Estimates for ideal, clean interfaces

Ta(110) on Ta-ended TaN(10−12) (tungsten carbide structure) by ML-estimated r2SCAN+rVV10 (remark: this method has passed no lab check, and failed one on pairs that react) -> ideal work of separation 4.2 J/m2
I41/a SrMoO4(001) on F-43m GaP(100) by ML-estimated r2SCAN+rVV10 -> ideal work of separation 0.8 J/m2
F-43m BP(111)B on P63/mmc SrIn2P2(0001) by ML-estimated r2SCAN+rVV10 -> ideal work of separation 1.8 J/m2
K2PtCl6(111) [Fm-3m] deposited on Ba2CaWO6(101) [I4/m] by ML-estimated r2SCAN+rVV10 -> ideal work of separation 0.8 J/m2
Bi(0001) on Si-terminated RuSi(111) (caesium chloride type) by ML-estimated r2SCAN+rVV10 (remark: this method has passed no lab check, and failed one on pairs that react) -> ideal work of separation 0.9 J/m2
Fd-3m Fe3O4(111) on Pm-3m YZn(111) by ML-estimated r2SCAN+rVV10 -> ideal work of separation 2.8 J/m2
P6222 TaGe2(10-11) on Fm-3m Au(100) by ML-estimated r2SCAN+rVV10 -> ideal work of separation 2.5 J/m2
Li(110) on ZrSi2(001) (C49 type) by ML-estimated r2SCAN+rVV10 (remark: this method has passed no lab check, and failed one on pairs that react) -> ideal work of separation 1.9 J/m2
Pt3Ge2(001) [Pnma] deposited on V(110) [Im-3m] by ML-estimated r2SCAN+rVV10 -> ideal work of separation 4.2 J/m2
LiF(100) [Fm-3m] deposited on TaBO4(110) [I4_1/amd] by ML-estimated r2SCAN+rVV10 -> ideal work of separation 0.6 J/m2
CuAu(101) on SrSnO3(001) (orthorhombic perovskite type) by ML-estimated r2SCAN+rVV10 (remark: this method failed a lab check: a work of adhesion's change between two substrates) -> ideal work of separation 1.3 J/m2
NiSi(111) [Pnma] deposited on YCuS2(100) [Pnma] by ML-estimated r2SCAN+rVV10 (remark: this method failed a lab check: work of separation) -> ideal work of separation 1.3 J/m2
Si(110) [Fd-3m] deposited on Na3OCl(110) [Pm-3m] by ML-estimated r2SCAN+rVV10 -> ideal work of separation 1.2 J/m2
NiGe(101) [Pnma] deposited on AlInN2(110) [Pmc2_1] [wurtzite (10-10)] by ML-estimated r2SCAN+rVV10 (remark: this method failed a lab check: work of separation) -> ideal work of separation 1.9 J/m2
LaMg(110) [Pm-3m] deposited on Hf3AlN(010) [Cmcm] by ML-estimated r2SCAN+rVV10 -> ideal work of separation 2.5 J/m2
Fm-3m Ag(110) on P63/mmc BaAgSb(0001) by ML-estimated r2SCAN+rVV10 (remark: this method failed a lab check: work of separation) -> ideal work of separation 1.1 J/m2
Zr(10-11) [P6_3/mmc] deposited on YCuS2(100) [Pnma] by ML-estimated r2SCAN+rVV10 (remark: this method failed a lab check: work of separation) -> ideal work of separation 1.9 J/m2
Al3Sc(111) on TiB(210) (FeB type) by ML-estimated r2SCAN+rVV10 (remark: this method has passed no lab check, and failed one on pairs that react) -> ideal work of separation 3.4 J/m2
ZrRh3(111) [Pm-3m] deposited on Al5C3N(0001) [P6_3/mmc] by ML-estimated r2SCAN+rVV10 (remark: this method failed a lab check: work of separation) -> ideal work of separation 2.5 J/m2
LuPd(100) [Pm-3m] deposited on CaMg2N2(10-11) [P-3m1] by ML-estimated r2SCAN+rVV10 (remark: this method failed a lab check: work of separation) -> ideal work of separation 1.7 J/m2
LuRh2(100) [Fd-3m] deposited on IrO2(100) [P4_2/mnm] by ML-estimated r2SCAN+rVV10 -> ideal work of separation 4.8 J/m2
P4/mmm TiAl(101) on P42/mnm MgF2(100) by ML-estimated r2SCAN+rVV10 (remark: this method failed a lab check: work of separation) -> ideal work of separation 0.5 J/m2
Pnma IrSi(011) on Immm LiC(011) by ML-estimated r2SCAN+rVV10 (remark: this method failed a lab check: work of separation) -> ideal work of separation 1.5 J/m2
Ti3Se4(11-20) [P6_3/m] deposited on ZrB2(11-20) [P6/mmm] by ML-estimated r2SCAN+rVV10 -> ideal work of separation 1.4 J/m2
P63/mmc Os(0001) on Pm-3m PaIr3(100) by ML-estimated r2SCAN+rVV10 -> ideal work of separation 5.2 J/m2
Sb(0001) on SrVO3(110) (cubic perovskite structure) by ML-estimated r2SCAN+rVV10 (remark: this method has passed no lab check, and failed one on pairs that react) -> ideal work of separation 0.4 J/m2
MoO2(100) [P4_2/mnm] deposited on Tl(10-10) [P6_3/mmc] by ML-estimated r2SCAN+rVV10 -> ideal work of separation 0.8 J/m2
Hf(0001) [P6_3/mmc] deposited on Bi2OS2(001) [P4/nmm] by ML-estimated r2SCAN+rVV10 (remark: this method failed a lab check: work of separation) -> ideal work of separation 3.2 J/m2
Hf(0001) on BN(0001) (layered boron nitride structure) by ML-estimated r2SCAN+rVV10 (remark: this method failed its lab check) -> ideal work of separation 0.4 J/m2
ZnO(10-10) [P6_3mc] deposited on AlN(0001)B [P6_3mc] by ML-estimated r2SCAN+rVV10 -> ideal work of separation 3.3 J/m2
ZnSnP2(110) [I-42d] deposited on Ba2ZnAs2(010) [Ibam] by ML-estimated r2SCAN+rVV10 -> ideal work of separation 0.8 J/m2
Li(110) [Im-3m] deposited on Si2N2O(110) [Cmc2_1] by ML-estimated r2SCAN+rVV10 (remark: this method failed a lab check: work of separation) -> ideal work of separation 2.4 J/m2